These calculated values have been blurred a little, so none is exact

* o-hafnia [Pca21], C-for-O substitution complexed with a Sr-for-Hf substitution: approximate hybrid DFT (HSE06) binding energy Eb (C_O^•• + Sr_Hf′′ ⇌ (C_O–Sr_Hf)^×, energy released on pairing) 1.63 eV
* wurtzite gallium(III) nitride, Be-for-Ga substitution complexed with a Mg-for-Ga substitution: approximate hybrid DFT (HSE06) (remark: the host may rearrange around Be_Ga–Mg_Ga(+1)) binding energy Eb (Be_Ga^× + Mg_Ga^× + h⁺ ⇌ (Be_Ga–Mg_Ga)^•, energy released on pairing) 0.3 eV
* bixbyite indium(III) oxide, Si-for-In substitution complexed with a native O interstitial: approximate hybrid DFT (HSE06) binding energy Eb (Si_In^• + O_i′′ ⇌ (Si_In–O_i)′, energy released on pairing) 0.88 eV
* cubic scandia, N-for-O substitution complexed with a Zr-for-Sc substitution: approximate hybrid DFT (HSE06) binding energy Eb (N_O′ + Zr_Sc′ ⇌ (N_O–Zr_Sc)′′, energy released on pairing) -0.06 eV